| compound | symmetry | method | result |
|---|---|---|---|
| Ba2Ag2Zn15 | R-3m, #166 | ML-r²SCAN | minimum unscreened ħω_p over polarizations 3.96 eV |
| C12OBr10 | P-1, #2 | ML-r2SCAN+rVV10 shifted to the HSE06 gap | double refraction at long wavelengths 0.32 |
| Hf6Zr2Ta4Ir | Fmmm, #69 | ML-r²SCAN | Pugh ratio (K/G) 2.90 |
| LaZrCu10 | Pmmm, #47 | ML-r²SCAN | density ρ 8.23 g/cm^3 |